Surrogate-model predictions

formula	space group	case	method	result
SnO2	P42/mnm	+3 state of Hf interstitial, rutile	ML-estimated r2SCAN	hopping barrier for long-range diffusion 1.17 eV
baddeleyite-type HfO2	-	first-neighbour pair formed by S on the O sublattice and Fe at an interstitial site	ML-estimated HSE06	binding energy of the -2 complex 0.78 eV